At the ML-r2SCAN level, AlPtTcTi [F4̄3m] shows a hole mass of 0.253 m_e. At the ML-r2SCAN level, MnCu₂Te₂ [R3̄m] shows a hole mass of 0.42 m_e. According to ML-r2SCAN+rVV10, C16H28Ti2AuO8 [P-1] has a hole mass of 15.3 m_e. According to ML-r2SCAN+U+rVV10, CrBr2Cl [C2/m] has a hole mass of 2.39 m_e.